Estimates, from a fitted model

Columns: ML-estimated static permittivity; ML-estimated bandgap [eV]; ML-estimated melting point [kelvin]; ML-estimated incompressibility [GPa]
KCuC3N3O3 is 4.5 2.90 577 18.4
Ga2AlCrO6 is 11 3.74 2042 206
La2CdIrO6 is 19 0.76 1803 154
TeBCO5 is 8 4.14 857 34.1
LiMg0.78Zn0.22PO4 is 7.4 7.51 1433 99
MgHfTa2O8 is 22 4.63 2113 186
Al0.95B0.05N is 10 5.95 2401 217
SbCrO3 is 25 1.98 1520 106